Neural-network predictions for materials that may not exist (not simulated directly):

Q: What does ML-DFT-r2SCAN give for SrCa$_{2}$Au$_{3}$ (P2$_{1}$/c)?
A: The predicted energy gap is 0.0 eV.